* GaTa on amorphous ZrO2: ML-r2SCAN (remark: a learned potential made the glass; this method failed a lab check) Φm,eff 4.04 eV
* NiTe2(0001)/KAlF4(001) interface: ML-r2SCAN+rVV10 with HSE06 band edges (remark: this method failed a lab check) electron injection barrier 5.58 eV
* Pd(100)/ML Bi2Te3 contact: ML-r2SCAN+rVV10 unrelaxed work of separation W_sep 2.42 J m-2
* melt-quenched amorphous 80.2ZrO2·10.8Ta2O5·6Al2O3·3Lu2O3: ML-r2SCAN with HSE06's shift (remark: a learned potential made the glass; this method failed a lab check) predicted band gap energy by the Tauc method 4.97 eV
* Lu2Ti4O11 (C2/c, no. 15), point defect Mg_Lu: ML-DD-RSH-CAM (remark: further charges may be stable) E(+/0) - E_VBM 1.55 eV
* amorphous Hf53Zr33Ti14 oxide: ML-r2SCAN+rVV10 (remark: a learned potential made the glass) density 7.46 g/cc
* Ba2CaWO6 (I4/m, no. 87), point defect La_Ba: ML-HSE06 (remark: further charges may be stable) E(+/0) - E_VBM 3.88 eV
* Ti2CCl2/ML MoSSe (Se side down) contact: ML-r2SCAN+rVV10 with HSE06 band edges (remark: this method failed a lab check) electron injection barrier 1.10 eV
* amorphous Zr88Lu10Sr2 oxide: ML-r2SCAN with HSE06's shift (remark: a learned potential made the glass; this method failed a lab check) predicted band gap energy by the Tauc method 5.10 eV
* HfSeO (P3m1, no. 156): ML-TASK predicted band-gap energy 2.35 eV
* Ba2CoRhO6 (I4/mmm, no. 139): ML-r2SCAN+U (remark: without LO-TO splitting) maximum zone-center phonon frequency (no LO-TO splitting) 655 cm-1
* NaMgAs(001) on a ZnTe(110) substrate: ML-r2SCAN+rVV10 (remark: this method failed a lab check) separation work 0.23 J m-2
* Pd5Bi4Ge2O13 (P-1, no. 2): ML-HSE06 predicted band-gap energy 1.67 eV
* Ca2InAg10Sn3 (P4/mmm): ML-r2SCAN formation energy -0.17 eV per atom
* R-3m RbLuS2(10-11) on Pm-3m CsPbBr3(100): ML-r2SCAN+rVV10 with HSE06 band edges valence-band edge of RbLuS2 above that of CsPbBr3 -0.77 eV
* Rh3Te2 deposited on O-terminated diamond(001): ML-r2SCAN with HSE06 band edges (remark: this method failed a lab check) electron injection barrier 2.78 eV
* HfZr7Ta8Ge24S8 (R-3m): ML-r2SCAN formation energy -0.67 eV per atom
* Bi(0001)/ML MoS2 contact: ML-r2SCAN+rVV10 with HSE06 band edges (remark: this method failed a lab check) electron injection barrier 0.18 eV
* CuSc4N4 (I4/mmm, no. 139), (112) surface plane: ML-r2SCAN E_vac − EF 2.80 eV
* ZrSiSe (P4/nmm, no. 129): ML-HSE06 predicted band-gap energy 0.00 eV
* TaNb2Mn9 (C2/m, no. 12): ML-r2SCAN shear elastic modulus 88 GPa
* AuGeNbO5 (P21/c): ML-r2SCAN effective hole mass 3.8 m_0
* melt-quenched amorphous ZrO1.687N0.209: ML-r2SCAN (remark: a learned potential made the glass) static dielectric constant 25.6
* CdZnGa4Se4S4 (P-42m, no. 111): ML-r2SCAN+rVV10 effective mass of electrons 0.201 m_0
* Ta8Sn7GeS28 (P-4m2): ML-r2SCAN shear elastic modulus 16.2 GPa
* CdMgS (Cd fraction 0.75)/AlAsSb (Sb fraction 0.8125) heterojunction on InP(001): ML-HSE06 + spin-orbit coupling (remark: this method failed a lab check) valence-band edge of Cd0.75Mg0.25S above that of AlAs0.1875Sb0.8125 -1.98 eV
* Dy2O3 (Pbcn, no. 60): ML-r2SCAN electronic dielectric permittivity εel (r2SCAN meta-GGA) 4.03
* MgAu on InP(001): ML-r2SCAN interfacial energy 0.57 J m-2
* Ta2Ru3Si2 (I-4m2, no. 119): ML-r2SCAN effective mass of electrons 0.31 m_0
* RhSF (Pmmn): ML-r2SCAN+rVV10 (remark: without LO-TO splitting) maximum zone-center phonon frequency (no LO-TO splitting) 471 cm-1
* Y2BiGaO7 (P-1, no. 2): ML-evGW0 predicted band-gap energy 3.57 eV
* LaAgMo2O8 (I-4, no. 82), neutral point defect V_O, O-rich regime: ML-HSE06 energy of formation 4.48 eV